Neural-network predictions (not simulated directly).

We ran ML-r²SCAN+rVV10 on AgS$_{16}$Sc$_{8}$ in P$\bar{3}$m1, No. 164 and found that its average interband ε₂ between 800 and 2500 nm is 4. We ran ML-r²SCAN+rVV10 shifted to the HSE06 gap on C$_{6}$H$_{10}$SnCl$_{4}$N$_{2}$ in P2$_{1}$/c, No. 14 and found that its photon energy at which the direct absorption coefficient reaches 1 μm⁻¹ is 4.5 eV.